Estimates, from a fitted model

Columns: ML-estimated a-axis lattice constant [Å]; ML-estimated melting temperature [K]
hexagonal LiErGe (P-62m), 6.60 1700
cubic Gd6Co23 (Fm-3m), 6.50 1500
rhombohedral Hf0.4Zr0.6ClO0.43 (R-3m), 4.262 1500
cubic Mn3Ga0.8Sn0.2O (Pm-3m), 4.889 1300
cubic Eu0.95Ba0.05O (Fm-3m), 5.628 2300
tetragonal CaMgBiF (P4/nmm), 4.377 1300
cubic LuGa2 (Fd-3m), 4.913 1500
cubic Cs2AgGdF6 (Fm-3m), 8.98 1100
tetragonal Y2Co14B (P42/mnm), 7.50 1500
tetragonal Ba0.36Ca0.64TiO3 (P4mm), 3.935 2000
cubic Mn0.79Ni0.21ZrF6 (Fm-3m), 8.92 1300
CrSi0.84Sn0.16Te3 (R-3), 7.59 1100
tetragonal Tl5Cd2I4Br5 (I4/mcm), 8.45 630
Sr0.99Ba0.01LiH3 (Pm-3m), 3.835 1100
PrH (Pm-3m), 4.003 1400
tetragonal Ag4TeS5 (I4/m), 8.67 810